- CsTaS3(100) slab in P2_1, monoclinic, from the bulk band edges: ML-HSE06 ionization energy 4.8 eV
- beta-nickel pyrophosphate(110) slab, from the bulk band edges: ML-r2SCAN ionization energy 7.6 eV
- Li2ZnSiTe4(001) slab in I-42m, tetragonal, from the bulk band edges: ML-r2SCAN ionization energy 4.3 eV
- SrPr2MnS5 in I4/mcm, (001) surface, from the bulk band edges: ML-HSE06 (remark: 4f levels left out) ionization energy 6.6 eV
- barium monofluorophosphate (BaPO3F) in P2_1/c, monoclinic, (010)-oriented surface, from the bulk band edges: ML-HSE06 ionization energy 8.1 eV
- NiIn2O5(100) slab in P2_1/c, monoclinic, from the bulk band edges: ML-HSE06 ionization energy 7.2 eV
- NaCaScF6(110) slab in P4_2nm, tetragonal, from the bulk band edges: ML-HSE06 ionization energy 10.7 eV
- Ba6Zr5S16(110) slab in I4/mmm, tetragonal, from the bulk band edges: ML-r2SCAN+rVV10 ionization energy 5.5 eV
- C10H9NO(101) slab in P2_1, monoclinic, from the bulk band edges: ML-HSE06 ionization energy 6.1 eV
- Zn3In2CoB3O12(11-20) slab in R3m, rhombohedral, from the bulk band edges: ML-HSE06 ionization energy 7.4 eV
- CaSrO2(100) slab in Pna2_1, orthorhombic, from the bulk band edges: ML-r2SCAN ionization energy 3.8 eV
- LuZrO3(121) slab in Pnma, orthorhombic, from the bulk band edges: ML-HSE06 ionization energy 3.6 eV
- CaGeOTe2(011) slab in P2_12_12_1, orthorhombic, from the bulk band edges: ML-HSE06 ionization energy 5.4 eV
- C11H19NO(113) slab in P-1, triclinic, from the bulk band edges: ML-r2SCAN ionization energy 5.3 eV
- LiMg2Al2AgP4(112) slab in P-4m2, tetragonal, from the bulk band edges: ML-HSE06 ionization energy 5.2 eV
- zirconyl nitrate (ZrO(NO3)2) in Pbcn, orthorhombic, (101)-oriented surface, from the bulk band edges: ML-r2SCAN+rVV10 ionization energy 8.7 eV
- cobalt tetraphosphide (CoP4) in P-1, triclinic, (001)-oriented surface, from the bulk band edges: ML-HSE06 ionization energy 5.7 eV
- Zr3S3N2(110) slab in Cmcm, orthorhombic, from the bulk band edges: ML-HSE06 ionization energy 6.2 eV
- KPdF4(110) slab in Cmcm, orthorhombic, from the bulk band edges: ML-r2SCAN ionization energy 6.1 eV
- SrHf4(PO4)6(4-3-11) slab in R-3, rhombohedral, from the bulk band edges: ML-r2SCAN ionization energy 8.1 eV
- strontium metasilicate (SrSiO3) in P4mm, tetragonal, (210)-oriented surface, from the bulk band edges: ML-HSE06 ionization energy 6.0 eV
- ThRhGe(331) slab in F-43m, cubic, from the bulk band edges: ML-HSE06 ionization energy 3.8 eV
- rubidium tetrafluorozincate (Rb2ZnF4) in Pnma, orthorhombic, (100)-oriented surface, from the bulk band edges: ML-HSE06 ionization energy 7.7 eV
- PbAlF6 in R-3, (01-12) surface, from the bulk band edges: ML-HSE06 ionization energy 9.8 eV